ML-r²SCAN+rVV10 gives the (010) surface of Ag2GeTeSeS (space group Cc, No. 9) an IP of 5.6 eV.
ML-r2SCAN predicts that the (100) surface of C15H15BrN4 (space group P21/m, No. 11) has an IP of 5.2 eV.